# Surrogate-model predictions for known or invented materials

SnHgGe2P4 (space group C2), temp. 300 K by ML-r2SCAN => isotope-pure lattice thermal conductivity (LTC) 2.91 W/(m K)
Sr2ZrO2S2 (space group I4/mmm), at 300 K by ML-r2SCAN => isotope-pure lattice thermal conductivity (LTC) 4.4 W/(m K)
CuMoO4 (space group P21/m), temp. 300 K by ML-r2SCAN => isotope-pure lattice thermal conductivity (LTC) 4.9 W/(m K)
BaCu2SnSe4 (space group Ama2) by ML-r2SCAN => directionally averaged lattice thermal conductivity κ_l at 300 K for a monoisotopic composition (Peierls–Boltzmann equation, r2SCAN) 1.31 W/(m K)